Machine-learning estimates, not calculations

Task: estimate the ML-predicted HSE06 result for a Si antisite on the C site paired with Sb at the C position in 4H-silicon carbide (P63mc) (remark: shallow levels aren't counted).
Answer: transition level above valence band (+3/+2) 0.12 eV

Task: estimate the estimated HSE06 result for B on Ga's site next to Li on Ga's site in beta-Ga2O3 (C2/m).
Answer: binding energy (positive if they attract) (B_Ga(0) + Li_Ga(0) → B_Ga–Li_Ga(0)) 0.6 eV

Q: What does ML-estimated r2SCAN give for vacancy-assisted diffusion of substitutional N on Rh sites in fcc metallic rhodium?
A: The migration barrier is 1.21 eV.

Task: estimate the ML-estimated HSE06 result for P at the Zr position paired with Ge at the Zr position in monoclinic zirconium oxide (P21/c).
Answer: binding energy (positive if they attract) (Ge_Zr(-2) + P_Zr(-1) → Ge_Zr–P_Zr(-3)) 0.21 eV

Task: estimate the ML-estimated HSE06 result for interstitial Cu next to interstitial Li in h-BN (P63/mmc).
Answer: binding energy (positive if they attract) (Fermi level at the valence band's top) -1.51 eV

Task: estimate the ML-predicted HSE06 result for Te on O's site next to interstitial C in Si2N2O (Cmc21) (remark: shallow levels aren't counted).
Answer: transition level above valence band (+1/0) 2.3 eV

Q: What does ML-predicted HSE06 give for Te on N's site next to Y on Al's site in wurtzite AlN (P63mc)?
A: The binding energy (positive if they attract) (Te_N(+1) + Y_Al(0) → Te_N–Y_Al(+1)) is 0.18 eV.

Q: What does ML-estimated r2SCAN give for vanadium migration by the interstitial mechanism in Si (Fd-3m) (diamond-cubic, charge -1)?
A: The migration barrier is 1.37 eV.